A fitted model's guesses for materials that may not exist (not first-principles results).

CaZnAsF in #129 / ML-r2SCAN / mh*: 0.50 m_e